crystal & method & remark & result \\
\hline
NaTaO3/SrSn0.5Ti0.5O3 on BaTiO3(001) & an ML model of a dielectric-dependent hybrid+SOC & this method failed a lab check & E$_{c}$(SrSn$_{0.5}$Ti$_{0.5}$O$_{3}$) - E$_{c}$(NaTaO$_{3}$) 0.88 eV \\
SrSn$_{0.25}$Ti$_{0.75}$O$_{3}$/Ba$_{0.5}$Ca$_{0.5}$Hf$_{0.75}$Ge$_{0.25}$O$_{3}$ heterojunction, strained to K$_{0.5}$Ag$_{0.5}$TaO$_{3}$ (001) & an ML model of a dielectric-dependent hybrid+SOC & this method failed a lab check & E$_{c}$(Ba$_{0.5}$Ca$_{0.5}$Hf$_{0.75}$Ge$_{0.25}$O$_{3}$) - E$_{c}$(SrSn$_{0.25}$Ti$_{0.75}$O$_{3}$) 2.21 eV \\
β-Lu2O3/β-Al1.25Ga0.75O3 on β-Al1.25Ga0.75O3(−201) & an ML model of a dielectric-dependent hybrid+SOC & this method failed a lab check & E$_{c}$(β-Al$_{1.25}$Ga$_{0.75}$O$_{3}$) - E$_{c}$(β-Lu$_{2}$O$_{3}$) -0.46 eV \\
PbZr$_{0.25}$Ge$_{0.75}$O$_{3}$/Ba$_{0.5}$Pb$_{0.5}$TiO$_{3}$ heterojunction, strained to Ba$_{0.5}$Pb$_{0.5}$HfO$_{3}$ (001) & an ML model of a dielectric-dependent hybrid+SOC & this method failed a lab check & E$_{c}$(Ba$_{0.5}$Pb$_{0.5}$TiO$_{3}$) - E$_{c}$(PbZr$_{0.25}$Ge$_{0.75}$O$_{3}$) -0.34 eV \\
KNbO$_{3}$/Ba$_{0.5}$Sr$_{0.5}$HfO$_{3}$ heterojunction, strained to GdScO$_{3}$ (001) & an ML model of a dielectric-dependent hybrid+SOC & this method failed a lab check & E$_{c}$(Ba$_{0.5}$Sr$_{0.5}$HfO$_{3}$) - E$_{c}$(KNbO$_{3}$) 2.71 eV \\
β-Ga2O3/β-Al0.25In0.5Ga1.25O3 on β-Al0.25In0.5Ga1.25O3(010) & an ML model of a dielectric-dependent hybrid+SOC & this method failed a lab check & E$_{c}$(β-Al$_{0.25}$In$_{0.5}$Ga$_{1.25}$O$_{3}$) - E$_{c}$(β-Ga$_{2}$O$_{3}$) -0.14 eV \\
Ba$_{0.5}$Sr$_{0.5}$ZrO$_{3}$/Ba$_{0.5}$Sr$_{0.5}$Hf$_{0.25}$Ti$_{0.75}$O$_{3}$ heterojunction, strained to KTaO$_{3}$ (001) & an ML model of a dielectric-dependent hybrid+SOC & this method failed a lab check & E$_{c}$(Ba$_{0.5}$Sr$_{0.5}$Hf$_{0.25}$Ti$_{0.75}$O$_{3}$) - E$_{c}$(Ba$_{0.5}$Sr$_{0.5}$ZrO$_{3}$) -1.48 eV \\
PbHf$_{0.75}$Ti$_{0.25}$O$_{3}$/KNbO$_{3}$ heterojunction, strained to Ba$_{0.5}$Sr$_{0.5}$Zr$_{0.75}$Ti$_{0.25}$O$_{3}$ (001) & an ML model of a dielectric-dependent hybrid+SOC & this method failed a lab check & E$_{c}$(KNbO$_{3}$) - E$_{c}$(PbHf$_{0.75}$Ti$_{0.25}$O$_{3}$) -1.04 eV \\
β-(Al$_{0.125}$Ga$_{0.875}$)$_{2}$O$_{3}$/β-Ga$_{2}$O$_{3}$ heterojunction, strained to β-Al$_{1.25}$In$_{0.5}$Ga$_{0.25}$O$_{3}$ (010) & an ML model of a dielectric-dependent hybrid+SOC & this method failed a lab check & E$_{c}$(β-Ga$_{2}$O$_{3}$) - E$_{c}$(β-Al$_{0.25}$Ga$_{1.75}$O$_{3}$) -0.23 eV \\
La0.5Bi0.5InO3/Ba0.5Ca0.5ZrO3 on SrZrO3(001) & an ML model of a dielectric-dependent hybrid+SOC & this method failed a lab check & E$_{c}$(Ba$_{0.5}$Ca$_{0.5}$ZrO$_{3}$) - E$_{c}$(La$_{0.5}$Bi$_{0.5}$InO$_{3}$) 0.51 eV \\
β-Al$_{1.25}$In$_{0.5}$Ga$_{0.25}$O$_{3}$/β-Al$_{1.5}$In$_{0.25}$Ga$_{0.25}$O$_{3}$ heterojunction, strained to β-Al$_{0.75}$Ga$_{1.25}$O$_{3}$ (001) & an ML model of a dielectric-dependent hybrid+SOC & this method failed a lab check & E$_{c}$(β-Al$_{1.5}$In$_{0.25}$Ga$_{0.25}$O$_{3}$) - E$_{c}$(β-Al$_{1.25}$In$_{0.5}$Ga$_{0.25}$O$_{3}$) 0.50 eV \\
BaTiO$_{3}$/La$_{0.5}$Bi$_{0.5}$ScO$_{3}$ heterojunction, strained to KTaO$_{3}$ (001) & an ML model of a dielectric-dependent hybrid+SOC & this method failed a lab check & E$_{c}$(La$_{0.5}$Bi$_{0.5}$ScO$_{3}$) - E$_{c}$(BaTiO$_{3}$) 1.34 eV \\
β-(Al$_{0.75}$In$_{0.25}$)$_{2}$O$_{3}$/β-AlGaO$_{3}$ heterojunction, strained to β-AlGaO$_{3}$ (001) & an ML model of a dielectric-dependent hybrid+SOC & this method failed a lab check & E$_{c}$(β-AlGaO$_{3}$) - E$_{c}$(β-Al$_{1.5}$In$_{0.5}$O$_{3}$) 0.22 eV \\
PbSnO$_{3}$/NaTaO$_{3}$ heterojunction, strained to BiScO$_{3}$ (001) & an ML model of a dielectric-dependent hybrid+SOC & this method failed a lab check & E$_{c}$(NaTaO$_{3}$) - E$_{c}$(PbSnO$_{3}$) 0.30 eV \\
β-(Al$_{0.75}$Ga$_{0.25}$)$_{2}$O$_{3}$/β-Al$_{0.75}$In$_{0.25}$GaO$_{3}$ heterojunction, strained to β-In$_{0.5}$Ga$_{1.5}$O$_{3}$ (001) & an ML model of a dielectric-dependent hybrid+SOC & this method failed a lab check & E$_{c}$(β-Al$_{0.75}$In$_{0.25}$GaO$_{3}$) - E$_{c}$(β-Al$_{1.5}$Ga$_{0.5}$O$_{3}$) -0.71 eV \\
β-AlGaO3/β-Al1.5Sc0.5O3 on β-Al0.75Ga1.25O3(001) & an ML model of a dielectric-dependent hybrid+SOC & this method failed a lab check & E$_{c}$(β-Al$_{1.5}$Sc$_{0.5}$O$_{3}$) - E$_{c}$(β-AlGaO$_{3}$) 0.74 eV \\
β-(Al$_{0.75}$In$_{0.25}$)$_{2}$O$_{3}$/β-AlIn$_{0.25}$Ga$_{0.75}$O$_{3}$ heterojunction, strained to β-Al$_{1.5}$In$_{0.25}$Ga$_{0.25}$O$_{3}$ (001) & an ML model of a dielectric-dependent hybrid+SOC & this method failed a lab check & E$_{c}$(β-AlIn$_{0.25}$Ga$_{0.75}$O$_{3}$) - E$_{c}$(β-Al$_{1.5}$In$_{0.5}$O$_{3}$) -0.25 eV \\
NaTaO$_{3}$/BaHf$_{0.75}$Ti$_{0.25}$O$_{3}$ heterojunction, strained to SrZrO$_{3}$ (001) & an ML model of a dielectric-dependent hybrid+SOC & this method failed a lab check & E$_{c}$(BaHf$_{0.75}$Ti$_{0.25}$O$_{3}$) - E$_{c}$(NaTaO$_{3}$) 0.43 eV \\
LaScO3/SrSnO3 on SrTiO3(001) & an ML model of a dielectric-dependent hybrid+SOC & this method failed a lab check & E$_{c}$(SrSnO$_{3}$) - E$_{c}$(LaScO$_{3}$) -2.39 eV \\
β-(Al$_{0.125}$Ga$_{0.875}$)$_{2}$O$_{3}$/β-Al$_{1.25}$In$_{0.25}$Ga$_{0.5}$O$_{3}$ heterojunction, strained to β-Al$_{0.5}$In$_{0.5}$GaO$_{3}$ (010) & an ML model of a dielectric-dependent hybrid+SOC & this method failed a lab check & E$_{c}$(β-Al$_{1.25}$In$_{0.25}$Ga$_{0.5}$O$_{3}$) - E$_{c}$(β-Al$_{0.25}$Ga$_{1.75}$O$_{3}$) 0.51 eV \\
Ba$_{0.5}$Ca$_{0.5}$Hf$_{0.25}$Sn$_{0.75}$O$_{3}$/AgNbO$_{3}$ heterojunction, strained to PbHfO$_{3}$ (001) & an ML model of a dielectric-dependent hybrid+SOC & this method failed a lab check & E$_{c}$(AgNbO$_{3}$) - E$_{c}$(Ba$_{0.5}$Ca$_{0.5}$Hf$_{0.25}$Sn$_{0.75}$O$_{3}$) -1.37 eV \\
Ca$_{0.5}$Pb$_{0.5}$Zr$_{0.5}$Hf$_{0.5}$O$_{3}$/KTaO$_{3}$ heterojunction, strained to BaSn$_{0.75}$Ge$_{0.25}$O$_{3}$ (001) & an ML model of a dielectric-dependent hybrid+SOC & this method failed a lab check & E$_{c}$(KTaO$_{3}$) - E$_{c}$(Ca$_{0.5}$Pb$_{0.5}$Zr$_{0.5}$Hf$_{0.5}$O$_{3}$) -1.78 eV \\
LaAl$_{0.5}$Ga$_{0.5}$O$_{3}$/KTaO$_{3}$ heterojunction, strained to SrTiO$_{3}$ (001) & an ML model of a dielectric-dependent hybrid+SOC & this method failed a lab check & E$_{c}$(KTaO$_{3}$) - E$_{c}$(LaAl$_{0.5}$Ga$_{0.5}$O$_{3}$) -2.04 eV \\
LaGaO3/CaHfO3 on AgSbO3(001) & an ML model of a dielectric-dependent hybrid+SOC & this method failed a lab check & E$_{c}$(CaHfO$_{3}$) - E$_{c}$(LaGaO$_{3}$) 0.70 eV \\